Surrogate-model predictions

With ML-RPBE, we obtain for K2AlAs4Pd3 (101) (I4/mcm) an adsorption energy of H by RPBE of -0.10 eV.
Calculations on Na3La3Al8Ni4 (21-30) (P6_3/m) with ML-RPBE yield an adsorption energy of CO by RPBE of -1.52 eV.
With an ML model of the study of adsorption in HSE06 (starting from r2SCAN+rVV10's structures), we obtain for BaV9O15 (01-2) (P-1) an adsorption energy of S by HSE06 of -1.04 eV.
Calculations on the (103) surface of Hf15Ti15NbCrC26 (P4/mmm) with an ML model of the study of adsorption in HSE06 (starting from r2SCAN's structures) yield an adsorption energy of O by HSE06 of -2.32 eV.
Calculations on Rh2InBi (001) (P2_1/m) with ML-RPBE yield an adsorption energy of S by RPBE of -0.76 eV.
With ML-BEEF-vdW, on RPBE's structures, we obtain for Mn3Rh5 (221) (Cmmm) an adsorption energy of H by BEEF-vdW of -0.52 eV.
Calculations on the (010) surface of Mg2SnTe3 (Cc) with ML-DFT (r2SCAN) yield an adsorption energy of H2O by r2SCAN of -1.06 eV.
Calculations on the (131) surface of Ag2Au8Al3 (Cmmm) with an ML model of the study of adsorption in HSE06 (starting from r2SCAN's structures) yield an adsorption energy of O by HSE06 of -0.16 eV.
With ML-RPBE, we obtain for LaFeSi2 (131) (Cmcm) an adsorption energy of C by RPBE of 2.40 eV.
Calculations on FeRh6Ir (211) (Fm-3m) with ML-DFT (r2SCAN) yield an adsorption energy of H by r2SCAN of -0.71 eV.
Calculations on Ti2FeAl2 (213) (I4_1/amd) with ML-DFT (r2SCAN) yield an adsorption energy of H by r2SCAN of -1.16 eV.
Calculations on the (120) surface of C33H20 (I-4) with ML-DFT (r2SCAN) yield an adsorption energy of F by r2SCAN of 0.13 eV.
With an ML model of the study of adsorption in HSE06+D4 (starting from r2SCAN's structures), we obtain for La5Y4BeIr3 (001) (P-1) an adsorption energy of CO by HSE06+D4 of -2.70 eV.
With ML-BEEF-vdW, on RPBE's structures, we obtain for BaIr4 (121) (I4/m) an adsorption energy of H by BEEF-vdW of -0.53 eV.
Calculations on Zr5Sn2 (010) (Cmcm) with an ML model of the study of adsorption in HSE06+D4 (starting from r2SCAN+rVV10's structures) yield an adsorption energy of S by HSE06+D4 of -2.40 eV.
Calculations on La (20-21) (P6_3/mmc) with ML-RPBE yield an adsorption energy of OH by RPBE of -2.10 eV.
Calculations on Y3WMo2Cu4 (001) (Pm) with an ML model of the study of adsorption in HSE06+D4 (starting from r2SCAN's structures) yield an adsorption energy of CO by HSE06+D4 of -2.30 eV.
Calculations on the (10-11) surface of Mg2Te12P7 (P-6) with ML-RPBE yield an adsorption energy of H by RPBE of -0.13 eV.
Calculations on VRhSb (110) (F-43m) with ML-RPBE yield an adsorption energy of H by RPBE of -0.32 eV.
With an ML model of the study of adsorption in HSE06+D4 (starting from r2SCAN's structures), we obtain for Zn2WO4 (312) (I-42d) an adsorption energy of OH by HSE06+D4 of -0.66 eV.
Calculations on TlAg2Sn (111) (Fm-3m) with ML-RPBE yield an adsorption energy of CO by RPBE of -0.04 eV.
Calculations on the (111) surface of La3AuTe2 (C2/m) with ML-RPBE yield an adsorption energy of Cl by RPBE of -2.40 eV.
Calculations on Ca2SnGeS4 (20-1) (Cm) with an ML model of the study of adsorption in HSE06+D4 (starting from r2SCAN's structures) yield an adsorption energy of NH3 by HSE06+D4 of -0.87 eV.
With ML-RPBE, we obtain for La2PdGa12 (001) (P2/m) an adsorption energy of N by RPBE of 0.13 eV.
With ML-RPBE, we obtain for Ga2BSe3 (12-32) (R3m) an adsorption energy of CO by RPBE of -0.37 eV.
Calculations on Rh5Au (131) (Cmmm) with an ML model of the study of adsorption in HSE06+D4 (starting from r2SCAN+rVV10's structures) yield an adsorption energy of H by HSE06+D4 of -0.78 eV.
With ML-RPBE, we obtain for Cu2Ir2O7 (110) (Imma) an adsorption energy of H by RPBE of -1.65 eV.
Calculations on InAl2Ni9 (0001) (R-3m) with ML-DFT (r2SCAN) yield an adsorption energy of S by r2SCAN of -2.04 eV.
Calculations on Co3Ru3Au2Al4 (001) (P4/mmm) with ML-RPBE yield an adsorption energy of H by RPBE of 0.06 eV.
Calculations on LaIn4AgTe8 (31-2) (C2/c) with an ML model of the study of adsorption in HSE06 (starting from r2SCAN+rVV10's structures) yield an adsorption energy of O by HSE06 of 1.04 eV.
With ML-RPBE, we obtain for Zr2TiInC (001) (P4/mmm) an adsorption energy of Cl by RPBE of -2.45 eV.
Calculations on the (11-20) surface of ZrNiZn4 (R3m) with ML-DFT (r2SCAN) yield an adsorption energy of H by r2SCAN of -0.74 eV.